Predictions of a model fitted to DFT:

With ML-DFT (r2SCAN), we obtain for RhO₂ deposited on GaP(110) an interfacial energy γ of -3.49 J/m^2.
With ML-r2SCAN+rVV10, quasi-harmonic to first order, we obtain for orthorhombic La₂YSe₄ (Cmcm) a direction-averaged linear expansion coefficient αL(300 K) computed with the r2SCAN functional of 11.3 10⁻⁶/K.
Calculations on Ir(111)/CaF₂(110) with ML-r2SCAN+rVV10 (remark: this method failed a lab check) yield a work of separation (WoS) of 0.56 J/m^2.
With ML-DFT (r2SCAN), we obtain for monoclinic Hf₂Pd₄Cu₃ (C2/m) a ħω_p of 3.89 eV.
With ML-r2SCAN+rVV10, we obtain for triclinic C₁₄H₁₈Br₂CaN₂ (P-1) an electron effective mass of 6.8 m_e.
Calculations on NaAg3O8F4 (C2221) with ML-r2SCAN+rVV10 (remark: without LO-TO splitting) yield a highest Γ-point phonon frequency of 1457 1/cm.
With ML-r2SCAN+rVV10 with HSE06 band edges, we obtain for an As monovacancy in rhombohedral BaInAsS (R3m) (remark: further charges may be stable) a (+1/0) charge transition level above the VBM of 0.88 eV.
Calculations on tetragonal Na₄NiO₅ (I4) with ML-DFT (r2SCAN) yield a bulk modulus of 65 GPa.